# Predictions of a model fitted to DFT (not calculations)

formula, theory, equilibrium interfacial distance d_0 [Å]
Cu (111)/Ti2N (101), ML-r2SCAN+rVV10, 1.9
Ru(0001) on Sn-ended CaSnO3(010) (orthorhombic perovskite structure), ML-r2SCAN+rVV10, 1.8